# ML estimates for materials that may not exist (not calculations)

Ta$_{2}$O$_{5}$ (space group C2/m, monoclinic)
functional: ML-DFT (r2SCAN)
remark: without LO-TO splitting
maximum zone-center phonon frequency (no LO-TO splitting): 918 cm-1

Mg2MnVO4 (space group I-4m2)
functional: ML-r²SCAN+U
shear modulus of elasticity: 109 GPa

C9H10N2O4S (space group P21)
functional: ML-hybrid DFT (HSE06)
optical permittivity ε$_{opt}$: 2.73

PbTe(110) on NaCl(100)
functional: ML-r²SCAN+rVV10 with HSE06 band edges
ΔE$_{v}$ (PbTe relative to NaCl): 3.17 eV

Ba$_{3}$N$_{2}$ (space group P6$_{3}$/mmc, hexagonal)
functional: ML-DD-RSH-CAM
estimated band gap: 1.31 eV

Ca$_{2}$MgIn$_{3}$ (100) (space group Fmmm, orthorhombic)
functional: ML-DFT (r2SCAN)
work function φ: 3.59 eV

crystalline Nb3ScC4 on amorphous ZrO2
functional: ML-DFT (r2SCAN)
remark: a learned potential made the glass
unrelaxed interfacial separation energy per unit area: 2.13 J/m^2

CaMgO$_{2}$ (100) (space group Cmmm, orthorhombic), from the bulk band edges
functional: ML-DFT (r2SCAN)
E$_{vac}$ − E$_{VBM}$: 4.74 eV

Nb$_{9}$TiO$_{25}$ (space group C2, monoclinic)
functional: ML-hybrid DFT (HSE06)
hole effective mass: 4.7 mₑ

BaMg$_{3}$Ga (space group I4mm, tetragonal)
functional: ML-DFT (r2SCAN)
shear modulus of elasticity: 20.5 GPa

TaB on AlP(001)
functional: ML-DFT (r2SCAN)
interface energy: 2.03 J/m^2

BaAl4Te7 (space group Pmn21), Al on Ba's site
functional: ML-r²SCAN with HSE06 band edges
remark: further charges may be stable
acceptor level (0/-) above E$_{v}$: 1.14 eV